# Predictions of a model fitted to DFT for materials that may not exist (not calculations)

formula & symmetry & method & formation energy per atom including spin-orbit coupling [eV per atom] \\
\hline
Ir1 Ta14 W1 & Cmmm & ML-r2SCAN & -0.13 \\